| Formula | Symmetry | Theory | Electron density of states mass [m_e] |
|---|---|---|---|
| K2Al2Si3O10 | Fdd2 | ML-r2SCAN | 0.5 |
| Fe1 Mg1 O8 S2 | C2/m, monoclinic | ML-r²SCAN+U | 18 |
| KScGeSe3 | P21/m | ML-r²SCAN+rVV10 | 1.2 |
| F16 Hf1 Pd3 Sr2 | P$\bar{1}$, triclinic | ML-r2SCAN | 13 |